Calculated results with some random noise added

crystal & space group & case & functional & remark & result \\
\hline
beta-Si3N4 & - & nearest-neighbour configuration of substitutional C on the Si site and the B_Si substitutional defect & approximate HSE06 & - & -1/-2 thermodynamic level (from VBM) 4.53 eV \\
monoclinic HfO2 & - & nearest-neighbor pair of interstitial lithium and a hafnium vacancy & approximate HSE06 & the host may rearrange around v_Hf–Li_i(+2); a lower state of v_Hf–Li_i(+2) may be missing; the host may rearrange around v_Hf–Li_i(+1) & transition level for +2/+1 relative to the VBM 0.03 eV \\
wurtzite GaN & P63mc & F at an interstitial site and Ge on the Ga sublattice on neighbouring sites & approximate HSE06 & - & thermodynamic charge transition level (+2/0) from the valence band -0.15 eV \\
diamond & - & N on C's site next to N on C's site & approximate HSE06 & - & ε(+1/0) referenced to the valence band edge 1.69 eV \\